# Properties predicted by machine learning for real and hypothetical materials (not calculations)

ML-HSE06 + SOC run on Al₀.₈₇₅Ga₀.₁₂₅As₀.₀₆₂₅Sb₀.₉₃₇₅/AlGaSb (Al fraction 0.4375) heterostructure grown on InAs(110) (remark: this method failed a lab check) finished: valence band step from Al₀.₄₃₇₅Ga₀.₅₆₂₅Sb to Al₀.₈₇₅Ga₀.₁₂₅As₀.₀₆₂₅Sb₀.₉₃₇₅ = -0.24 eV
ML-r2SCAN run on Ag (silver) [Fm3̄m], Si as a dilute alloying solute finished: enthalpy of dissolution of the solute from its elemental form = 0.88 eV